Properties predicted by machine learning (not first-principles results):

We ran an ML model of the study of a defect (r2SCAN, against HSE06's band edges) on interstitial H (H$_\text{i}$) in ordered Tl$_2$Te$_{0.5}$Se$_{0.5}$ (space group P2$_1$/m) (remark: further charges may be stable) and found that its defect's formation energy in mid-gap, under the growth that favours it is 1.3 eV.
When Li on Mg's site in Mg3HgS4 (space group Pmn21) is calculated with ML-r2SCAN with HSE06 band edges (remark: further charges may be stable), the transition level above valence band (0/-1) is 0.9 eV.
When the Y$_x$Bi$_{1-x}$GaO$_3$ (x = 0.5)/LaGaO$_3$ heterojunction, pseudomorphic on Ba$_{0.5}$Ca$_{0.5}$Hf$_{0.5}$Ti$_{0.5}$O$_3$(001) is calculated with an ML model of a dielectric-dependent hybrid + spin-orbit coupling (remark: this method failed a lab check), the hole barrier from the first layer into the second is 0.9 eV.
We ran ML-r²SCAN on the (001) facet of Ni$_4$CuSi (space group C2/m) and found that its surface energy is 2.1 J/m².
When Ba2NdCu2NbO8 (space group P4/mmm) (300 K) is calculated with ML-r²SCAN, the isotopically pure lattice thermal conductivity is 4 W/(m K).
When Cr substituting for Hg (Cr$_\text{Hg}$) in ordered Mg$_{0.25}$Hg$_{0.75}$Se (space group P$\bar{4}$3m) (growth conditions most conducive to defect formation) is calculated with ML-r2SCAN+rVV10 with HSE06 band edges (remark: further charges may be stable), the formation energy with Fermi level in mid gap is 0.9 eV.
We ran ML-r²SCAN on the (211) facet of Th$_{31}$Zr (space group Pm$\bar{3}$m) and found that its surface energy is 1.2 J/m².
We ran ML-GGA-PBEsol on LiSrTe$_2$O$_6$ (space group P4/mmm) and found that its formation energy is -1.6 eV per atom.
When BaSiN$_2$(010) on a Gd$_2$O$_3$(110) substrate is calculated with ML-r2SCAN+rVV10 with HSE06 band edges (remark: 4f levels left out), the valence offset (film less substrate) is 2.5 eV.
When a CoPb gate on a-ZrO$_2$, with 2 interfacial O atoms per nm² is calculated with ML-r²SCAN (remark: a learned potential made the glass; this method failed a lab check), the effective work function is 4.4 eV.
We ran ML-G0W0 with spin-orbit coupling on AlSiS (space group Pca2$_1$) and found that its estimated band gap is 2.1 eV.
We ran ML-r2SCAN+rVV10 with HSE06 band edges on Bi$_4$Si$_3$O$_{12}$(100) contacted by YNi$_2$(100) (remark: this method failed a lab check) and found that its electron barrier is 1.6 eV.
When ZrTiO$_3$ (space group C2) is calculated with ML-r2SCAN+U and HSE06, the electronic permittivity is 6.6.
We ran ML-r²SCAN on a crystalline Ta$_3$Pt gate on a-HfO$_2$ (remark: a learned potential made the glass) and found that its unrelaxed work of separation is 3.6 J/m².
We ran ML-r2SCAN+rVV10 with HSE06 band edges on Ni(111) deposited on Ga$_2$O$_3$(010) (β-gallia structure) and found that its electron barrier is 1.2 eV.
When BiV3O9 (space group C2221) is calculated with ML-r²SCAN, the hole mass is 4 m_e.